Estimated by a model fitted to DFT

Crystal  Symmetry  System  Theory  Remark  Result
beta-Si3N4  P63/m  complex of the N monovacancy and the N vacancy at nearest-neighbour separation  ML-predicted HSE06  shallow levels aren't counted  -2/-3 ionization level above the VBM 5.35 eV
SiC  P63mc  W migration by the interstitial mechanism, 4H, charge +2  ML-HSE06  -  hopping barrier for long-range diffusion 2.98 eV
Si2N2O  Cmc21  O at a site normally held by N as a nearest neighbour of O at an interstitial site  surrogate HSE06  -  binding energy (positive if they attract) (O_N(+1) + O_i(-2) → O_N–O_i(-1)) 3.96 eV
baddeleyite (ZrO2)  -  nearest-neighbor pair of Sr replacing a Zr atom and Fe in place of one Zr atom  surrogate HSE06  shallow levels aren't counted  energy of the +1/0 transition above the valence band top 0.64 eV
quartz (SiO2)  P3221  Be-on-Si substitution and interstitial Li side by side  estimated HSE06  shallow levels aren't counted  transition level above valence band (0/-1) 1.76 eV
c-Si  -  I_Si-Cu_i complex  ML-predicted HSE06  -  neutral-state association energy 0.91 eV
wurtzite ZnO  -  Pd_i(+2)  ML-estimated r2SCAN  -  activation energy for migration 1.03 eV
monoclinic HfO2  -  Zr on Hf's site next to interstitial H  estimated HSE06  -  neutral complex dissociation energy 0.21 eV
monoclinic Ga2O3  -  nearest-neighbor pair of a P_Ga substitution and As in place of one O atom  surrogate HSE06  -  fixed-charge binding energy (q = -1) 1.03 eV
LiTaO3  R3c  vanadium migration by the interstitial mechanism, rhombohedral, charge +2  surrogate DFT-r2SCAN  -  migration barrier 2.02 eV
wurtzite AlN  -  Sc-on-Al substitution adjacent to a single Nb atom replacing Al  surrogate HSE06  shallow levels aren't counted  ε(-1/-2) referenced to the valence band edge 5.51 eV
germanium  -  As on Ge's site next to interstitial N  ML-estimated HSE06  -  reaction energy gain for As_Ge(+1) + N_i(0) → As_Ge–N_i(+1) 0.23 eV
Mo  -  vacancy-mediated C_Mo (V_Mo partner), bcc  ML-predicted r2SCAN  -  rate-limiting migration barrier 1.42 eV
ZrSiO4  -  S on the O site paired with a O vacancy in the +2 charge state, zircon-type  ML-predicted r2SCAN  -  activation energy for migration 2.45 eV
zinc-blende InP  F-43m  single Ta atom replacing In immediately neighbouring the Zn_In substitutional defect  estimated HSE06  -  binding energy (positive if they attract) (Fermi level at the valence band's top) 0.59 eV
cubic BN  -  C_N-Lu_B complex  ML-HSE06  -  energy released by the reaction C_N(0) + Lu_B(0) → C_N–Lu_B(0) 0.67 eV
HfZrO4  Pc  one C atom in place of a host Hf atom and interstitial F on neighbouring sites, an ordered alloy  surrogate HSE06  shallow levels aren't counted  ε(-3/-5) measured down from the conduction band edge 0.43 eV
wurtzite GaN  P63mc  empty N lattice site and an interstitial Ga atom on neighbouring sites  estimated HSE06  -  E_B (neutral) 3.39 eV
Al2O3  -  W atom at an interstitial site [+1], θ-phase  ML-predicted HSE06  -  long-range migration barrier 0.92 eV
ZnTe  F-43m  Se interstitial with charge -2, zinc-blende  ML-estimated HSE06  -  energy barrier for diffusion (excluding formation) 1.27 eV
rhombohedral LaAlO3  -  -1 state of H(i)  ML-predicted r2SCAN  -  rate-limiting migration barrier 1.04 eV
bixbyite In2O3  -  Fe_i-K_i complex  ML-estimated HSE06  -  energy released by the reaction Fe_i(0) + K_i(+1) → Fe_i–K_i(+1) 0.13 eV
C  Fd-3m  substitutional B on the C sublattice next to a C vacancy  ML-HSE06  -  binding energy (positive if they attract) (between neutral defects) 3.88 eV
anatase TiO2  I41/amd  Li_i interstitial beside a Be_i interstitial  estimated HSE06  -  binding energy when E_F lies at mid-gap -0.11 eV
2H-WSe2  -  Re at a W site next to Ti substituting for W  ML-estimated HSE06  shallow levels aren't counted  0/-1 thermodynamic level (from VBM) 0.28 eV
rutile GeO2  -  one N atom in place of a host O atom adjacent to a single C atom replacing O  ML-estimated HSE06  -  energy gain upon C_O(0) + N_O(0) → C_O–N_O(0) 1.42 eV
tetragonal SrTiO3  -  La on Sr's site next to Li on Ti's site  estimated HSE06  -  neutral binding energy 3.1 eV
zinc-blende ZnS  -  C on Zn's site next to C on Zn's site  ML-estimated HSE06  shallow levels aren't counted  ε(0/-2) above the valence band maximum 2.73 eV
hexagonal La2O3  P-3m1  Ti occupying one La site paired with C at a site normally held by O at nearest-neighbour distance  ML-estimated HSE06  shallow levels aren't counted  position of the -1/-2 level above the VBM 4.5 eV
zinc-blende ZnSe  -  V_Se-C_i complex  surrogate HSE06  -  binding energy with pair and constituents neutral 1.71 eV
hafnon (HfSiO4)  -  complex of Nb occupying one Hf site and the O monovacancy at nearest-neighbour separation  ML-predicted HSE06  -  binding energy of the pair in charge state -1 0.75 eV
rutile SnO2  -  Mg atom occupying a Sn site next to Nb replacing a Sn atom  ML-estimated HSE06  -  binding energy (positive if they attract) (Mg_Sn(0) + Nb_Sn(+1) → Mg_Sn–Nb_Sn(+1)) 0.58 eV